Surrogate-model predictions

With ML-estimated HSE, we obtain for the B_Hf-La_Zr complex in HZO (Pc) (an ordered alloy) a binding energy (positive if they attract) (B_Hf(-1) + La_Zr(-1) → B_Hf–La_Zr(-2)) of 0.61 eV.
With ML-estimated HSE, we obtain for the Nb_Al-Vac_O complex in α-alumina (R-3c) a binding energy (positive if they attract) (between neutral defects) of 1.34 eV.
Calculations on the Be_Hf-Mg_Hf complex in hafnium oxide (Pca21) with estimated HSE yield a binding energy (positive if they attract) (Be_Hf(-2) + Mg_Hf(-2) → Be_Hf–Mg_Hf(-4)) of -0.4 eV.
Calculations on the Cu_i-H_i complex in diamond cubic silicon with estimated HSE yield a binding energy (positive if they attract) (Cu_i(+1) + H_i(+1) → Cu_i–H_i(+2)) of -0.21 eV.
With estimated HSE, we obtain for the Na_B-Li_i complex in cubic boron arsenide (F-43m) a binding energy (positive if they attract) (between neutral defects) of 2.37 eV.
With ML-estimated HSE, we obtain for Br migration by the interstitial mechanism in WS2 (P63/mmc) (bulk 2H, charge +1) a migration barrier of 1.25 eV.
With estimated HSE, we obtain for Ti migration by the interstitial mechanism in SiC (P63mc) (4H, charge 0) a migration barrier of 2.69 eV.
Calculations on migration of the carbon interstitial in α-quartz germanium dioxide (+2 charge state) with ML-estimated r²SCAN yield a migration barrier of 1.23 eV.
With ML-predicted HSE, we obtain for Sc on Zr's site next to a vacancy of Zr in monoclinic ZrO2 (P21/c) a binding energy (positive if they attract) (Fermi level at the host's own trapped hole's level) of -0.36 eV.
With ML-predicted r²SCAN, we obtain for Cd migration by the vacancy mechanism in CoSi2 (Fm-3m) (fluorite-type, on Co's site, paired with a vacancy of Co) a migration barrier of 2.81 eV.
Calculations on the Vac_O-N_i complex in α-quartz silica with surrogate HSE (remark: shallow levels aren't counted) yield a transition level below conduction band (+2/+1) of 7.33 eV.
With estimated HSE, we obtain for the P_C-Sb_C complex in carbon (Fd-3m) a binding energy (positive if they attract) (P_C(0) + Sb_C(+1) + e⁻ → P_C–Sb_C(0)) of 0.36 eV.
With surrogate HSE, we obtain for Ge on Al's site next to interstitial Cl in wurtzite AlN (P63mc) a binding energy (positive if they attract) (Fermi level at mid-gap) of -0.06 eV.
With ML-estimated HSE, we obtain for the Ga_Hf-La_Hf complex in zircon-type hafnium silicate a binding energy (positive if they attract) (between neutral defects) of 0.84 eV.
Calculations on the S_O-C_i complex in wurtzite zinc oxide (P63mc) with ML-estimated HSE yield a binding energy (positive if they attract) (between neutral defects) of 0.01 eV.
With ML-predicted HSE, we obtain for the As_B-Be_B complex in zinc-blende boron nitride a binding energy (positive if they attract) (As_B(+2) + Be_B(-1) → As_B–Be_B(+1)) of 1.46 eV.
Calculations on As on Ge's site next to O on Ge's site in diamond-cubic Ge (Fd-3m) with estimated HSE (remark: shallow levels aren't counted) yield a transition level above valence band (+1/-1) of 0.49 eV.
With estimated HSE, we obtain for the As_N-C_Si complex in β-silicon nitride a binding energy (positive if they attract) (As_N(0) + C_Si(-2) → As_N–C_Si(-2)) of 2.6 eV.
Calculations on the Mg_In-Sr_In complex in cubic indium phosphide (F-43m) with ML-predicted HSE yield a binding energy (positive if they attract) (between neutral defects) of 0.56 eV.
Calculations on Se migration by the interstitial mechanism in GaN (P63mc) (wurtzite, charge +4) with ML-estimated r²SCAN yield a migration barrier of 1.53 eV.
Calculations on O on Ti's site next to interstitial Cl in anatase TiO2 (I41/amd) with ML-HSE (remark: shallow levels aren't counted) yield a transition level above valence band (0/-1) of 2.88 eV.
Calculations on vacancy-mediated tungsten diffusion on the gallium sublattice in β-gallium oxide (-3 charge state) with estimated r²SCAN yield a migration barrier of 2.73 eV.
Calculations on the Fe_Ga-Mn_i complex in cubic gallium arsenide with ML-estimated HSE yield a binding energy (positive if they attract) (Fe_Ga(0) + Mn_i(+1) → Fe_Ga–Mn_i(+1)) of 0.85 eV.
With ML-predicted HSE, we obtain for the N_Se-Si_Zn complex in cubic zinc selenide a binding energy (positive if they attract) (N_Se(-1) + Si_Zn(0) → N_Se–Si_Zn(-1)) of 0.68 eV.
Calculations on the Vac_O-N_i complex in wurtzite beryllium oxide with ML-estimated HSE yield a binding energy (positive if they attract) (v_O(-1) + N_i(-1) → v_O–N_i(-2)) of 3.05 eV.
Calculations on Nb on Zn's site next to Zr on Ga's site in InGaZnO4 (P2/m) (an ordered alloy) with estimated HSE (remark: shallow levels aren't counted) yield a transition level above valence band (+3/+2) of 2.29 eV.
Calculations on vacancy-mediated germanium diffusion on the tin sublattice in rutile tin dioxide (-4 charge state) with ML-r²SCAN yield a migration barrier of 2.25 eV.
With estimated HSE, we obtain for the Hf_Si-O_N complex in sinoite (disilicon dinitride oxide) a binding energy (positive if they attract) (Hf_Si(0) + O_N(+1) → Hf_Si–O_N(+1)) of 0.74 eV.